Ca₃MnCo₂Cl₁₂ (space group C2/m) by ML-r²SCAN+U → predicted band gap 3.04 eV
BiSbO2Se (space group C2/m) by ML-r²SCAN → predicted band gap 1.37 eV
NaYP₂O₇ (space group P2₁/c) by ML-r²SCAN → predicted band gap 6.02 eV
InGeTaO₆ (space group C2/c) by ML-r²SCAN → predicted band gap 3.32 eV
F₄H₁₆Fe₃N₄Se₄ (space group C2/c) by ML-r²SCAN+rVV10 → predicted band gap 0.77 eV
Y4GaPS2 (space group P2/m) by ML-r²SCAN → predicted band gap 0.00 eV
Sr7Tc9O33F11 (space group P21) by ML-r²SCAN+rVV10 → predicted band gap 1.94 eV
Pd₃Cu₄Ag (space group I4/mmm) by ML-r²SCAN → predicted band gap 0.00 eV
PdCd4 (space group I4/m) by ML-r²SCAN+rVV10 → predicted band gap 0.00 eV
ZrTl₂B₂SeS₅ (space group Pbcm) by ML-r²SCAN+rVV10 → predicted band gap 1.64 eV
Nb₇Se₂S₁₄ (space group P2₁) by ML-r²SCAN → predicted band gap 0.00 eV
Li₄BiMnO₆ (space group C2) by ML-r²SCAN+U → predicted band gap 0.95 eV
ZnGaN₂ (space group Pna2₁) by ML-r²SCAN → predicted band gap 0.00 eV
C₂₂H₁₂Cl₂N₂O (space group P1̄) by ML-r²SCAN+rVV10 → predicted band gap 1.94 eV
CaMgVO₄Cl (space group C2/c) by ML-r²SCAN → predicted band gap 3.97 eV
La(OH)₃ (space group P6₃/m) by ML-r²SCAN → predicted band gap 4.24 eV
V₂Co₂AgSnF₁₂ (space group R3m) by ML-r²SCAN+U → predicted band gap 1.44 eV
CdTiO3 (space group R-3) by ML-r²SCAN+U → predicted band gap 3.57 eV
CuF₂·2H₂O (space group Pna2₁) by ML-r²SCAN → predicted band gap 1.56 eV
VCrRhGa (space group F4̄3m) by ML-r²SCAN → predicted band gap 0.00 eV
CaPt5 (space group Imma) by ML-r²SCAN → predicted band gap 0.00 eV
Co₇Pt₅Tl (space group Cmcm) by ML-r²SCAN → predicted band gap 0.00 eV
Li₃PaF₈ (space group I4/mmm) by ML-r²SCAN → predicted band gap 4.69 eV
LaMoO₄(OH) (space group P2₁/c) by ML-r²SCAN → predicted band gap 4.00 eV